Q: What does ML-DFT-r2SCAN give for ZrRhCa2 [P-1]?
A: The plasma energy ħω_p is 2.30 eV.

Task: estimate the ML-DFT-r2SCAN result for Ba2Zr2Al11CuNi5Pt [P-4m2].
Answer: plasma energy ħω_p 3.42 eV

Q: What does ML-DFT-r2SCAN give for BeGaB [F-43m]?
A: The plasma energy ħω_p is 3.80 eV.

Task: estimate the ML-DFT-r2SCAN result for Zr3IrAg [Cmcm].
Answer: plasma energy ħω_p 3.16 eV

Q: What does ML-DFT-r2SCAN give for Sr2MnFeO6 [Pm-3m]?
A: The plasma energy ħω_p is 2.96 eV.

Task: estimate the ML-DFT-r2SCAN result for V5Mo2Al [I4/mmm].
Answer: plasma energy ħω_p 3.49 eV

Task: estimate the ML-DFT-r2SCAN result for Y2AgAu3Al4 [P-4m2].
Answer: plasma energy ħω_p 5.42 eV

Task: estimate the ML-DFT-r2SCAN result for Y3Ag5Al6 [C2/m].
Answer: plasma energy ħω_p 3.67 eV

Task: estimate the ML-DFT-r2SCAN result for Ba2Ir3As4 [Fmmm].
Answer: plasma energy ħω_p 2.17 eV

Task: estimate the ML-DFT-r2SCAN result for Pt3Cd2In2 [R-3m].
Answer: plasma energy ħω_p 5.67 eV

Q: What does ML-DFT-r2SCAN give for FePtRuAl [Pmmm]?
A: The plasma energy ħω_p is 4.14 eV.

Q: What does ML-DFT-r2SCAN give for PdAu5 [Amm2]?
A: The plasma energy ħω_p is 7.15 eV.